Rough figures, taken from calculations and perturbed at random.

As for a lanthanum-on-hafnium substitution neighboring a strontium-on-hafnium substitution in monoclinic ordered Hf0.5Zr0.5O2 (Pc, atomically ordered alloy) (remark: the host may rearrange around La_Hf–Sr_Hf(-1)), the transition level above valence band (-1/-3) with approximate PBE0 comes out at about 2.02 eV.
As for Pd3Ir on an a-ZrO2 substrate (remark: a learned potential made the glass), the unrelaxed work of separation with approximate r2SCAN comes out at 1.28 J/m².
The approximate r2SCAN lowest energy found relative to the nearest pair (charge -1, 4.49 Å apart) for a carbon-on-oxygen substitution neighboring a tantalum-on-hafnium substitution in monoclinic HfO2 is about 0.9 eV.
Applied to a selenium-on-arsenic substitution neighboring an interstitial hydrogen atom in ZB GaAs, approximate HSE06 gives the binding energy (positive if they attract) (between neutral defects) as about 1.45 eV.
The approximate r2SCAN+rVV10 with HSE06 band edges prediction for the electron barrier from the lower sheet into the upper of the 2D heterostructure WSi2N4/Sb2Te2Se is about 1.30 eV.
Using approximate HSE06, we find that the transition level above valence band (+2/+1) for a nitrogen-on-oxygen substitution neighboring a tin-on-indium substitution in bixbyite In2O3 (Ia-3) is about 1.13 eV.
Evaluating the metastable transition level above valence band (0/-1) for interstitial H in CaF2 (Fm-3m) with approximate HSE06 gives about 5.45 eV.
